About these data: all values are estimated by a machine-learned model of the named method and are neither calculated nor measured. Some random noise has been added.

For a gold interstitial complexed with gallium on a lattice site (Au_i–Ga_Ge) in germanium (Ge), ML-predicted HSE06 gives the binding energy (positive if they attract) (between neutral defects) as 1.0 eV.
In the ML-predicted HSE06 description of Mo on La's site next to interstitial Ta in rhombohedral LaAlO3 (R-3c), the binding energy (positive if they attract) (between neutral defects) is about 6.3 eV.
Density functional theory with ML-predicted r2SCAN puts the dopant segregation energy (positive if the dopant prefers the semiconductor interior to every interface site) for Cr on Ge(001) with an interstitial C atom at the interface (remark: an idealized interface) at -4.0 eV.
Density functional theory with ML-predicted HSE06 puts the pairing energy (energy released on pairing) for neutral defects for Se replacing O next to vanadium in an interstitial position in alpha-Al$_{2}$O$_{3}$ (R$\bar{3}$c) at about -0.03 eV.
With the ML-predicted r2SCAN functional, the segregation energy (energy change on moving the dopant from inside the semiconductor to its most stable interface site) for an extra W atom between lattice sites at the interface between GdSi (FeB type) and Si(110) (remark: an idealized interface) works out to about -4.1 eV.
Q: What is the ML-predicted r2SCAN+rVV10 film-substrate work of separation (including relaxation, with the impurity remaining on the surface where it is more stable) for the Ag(111)/TaN(101̄1) (ε-TaN type) boundary decorated with Mn at a dose of 6.6e14 cm^-2 (remark: this method has passed no lab check, and failed one on pairs that react)? A: about 2.4 J m⁻².
Within ML-predicted r2SCAN+rVV10, the relaxed film-substrate work of separation for Au(111) on Ga₂O₃(112̄0) (corundum type) with 3.9 atoms/nm² of F between them (remark: this method failed a lab check: a work of adhesion's change between two substrates) comes to about 1.26 J m⁻².
The short answer is that the ML-predicted r2SCAN+rVV10 film-substrate work of separation (including relaxation, with the impurity remaining on the surface where it is more stable) for Tl(0001)/TaN-terminated ε-Fe2N-type Ta₂N(112̄1) with 9.8 atoms of B per square nanometre between film and substrate (remark: this method has passed no lab check, and failed one on pairs that react) is 1.73 J m⁻².
For the segregation energy (negative when the best interface site is more stable than a site inside the semiconductor) of a single C interstitial at the Si(001) face beneath a layer of TiGa₃ (relaxed from COD 1533859) (remark: an idealized interface), ML-predicted r2SCAN yields about -1.57 eV.
Entry for the Ce(001)/Zr-terminated aluminium diboride-type ZrB₂(0001) boundary decorated with O at 1.30 monolayer coverage (remark: not checked against measurements): ML-predicted r2SCAN film-substrate work of separation (including relaxation, with the impurity remaining on the surface where it is more stable) = 2.86 J m⁻².
Result for an interface between CuAl₂ and Ge(110) containing N at an interstitial site (remark: an idealized interface), ML-predicted r2SCAN level, segregation energy (final minus initial energy as the dopant leaves the semiconductor interior for the best interface site): about -4.5 eV.
We report the ML-predicted HSE06 E$_{bind}$ for neutral defects (positive means attraction) for Re on Ge's site next to Sc on Si's site in zinc-blende SiGe (F-43m, an ordered alloy) as about 1.6 eV.
When C on the Si sublattice sitting between the Sc₅Si₃ (Mn5Si3 type) film and the Si(111) surface (remark: an idealized interface) is treated with ML-predicted r2SCAN, the dopant segregation energy (positive if the dopant prefers the semiconductor interior to every interface site) is about -1.5 eV.
With the ML-predicted r2SCAN functional, the interfacial dopant segregation energy for the C-on-Si substitution at the interface that Si(001) forms with TaS₂ (remark: an idealized interface) works out to about -0.2 eV.
For substitutional C on the Ge site at the boundary between Ge(110) and a film of PdH (relaxed from COD 1539199) (remark: an idealized interface), the dopant segregation energy at the ML-predicted r2SCAN level of theory is -0.59 eV.
System: interstitial Pd at the interface that Si(001) forms with Zn (remark: an idealized interface); functional: ML-predicted r2SCAN; segregation energy: about -2.1 eV.
The value we adopt for the ML-predicted r2SCAN bulk-to-interface segregation energy of the Pt₂Si (ThH2 type)/Si(110) interface with Ge on a host lattice site (remark: an idealized interface) is about 0.2 eV.
The ML-predicted HSE06 number for the binding energy (positive if they attract) (between neutral defects) of the V_P–N_P complex in GaP (gallium phosphide) is 0.6 eV.
